1. film of crystalline Al$_{3}$Mo on amorphous Al$_{2}$O$_{3}$: ML-r²SCAN (remark: a learned potential made the glass; this method failed a lab check) WF_eff 3.8 eV
2. Al$_{3}$Zn$_{13}$In$_{7}$Sn$_{3}$ (R-3m): ML-r2SCAN, quasi-harmonic to first order r²SCAN orientation-averaged coefficient of linear thermal expansion at 300 K 22 10⁻⁶/K